Machine-learning estimates for real and hypothetical materials (not calculations).

ML-DFT-r2SCAN predicts that the (111) surface of Ni2CaGeO4 (I-42d) has an ionization energy of 4.20 eV. ML-DFT-r2SCAN predicts that amorphous Hf0.72Y0.2La0.08O1.262N0.399 (remark: a learned potential made the glass) has a static dielectric constant of 21.8. ML-DFT-r2SCAN predicts that Ir4Au3Ge (P4/mmm) has a formation energy of 0.15 eV per atom. ML-DFT-r2SCAN gives the Hf2Ga/β-Ga2O3(100) contact an interface energy of -2.70 J/m². ML-r2SCAN+U predicts that orthorhombic F6 O6 Pt4 Ru1 S2 Sn1 (Pmmm) has a formation energy of -1.27 eV per atom. ML-DFT-r2SCAN gives Pt3Sr on amorphous Al2O3 (remark: a learned potential made the glass; this method failed a lab check) an effective work function of 3.78 eV. ML-r2SCAN with hybrid band edges predicts that amorphous Y0.9Ga0.1Te1.5 on 4H-SiC (remark: a learned potential made the glass; this method failed a lab check) has an electron barrier of 0.15 eV. ML-r2SCAN+rVV10 with HSE06 band edges gives Nb(110) bonded to KBr(001) (rock salt structure) an electron barrier of 1.35 eV.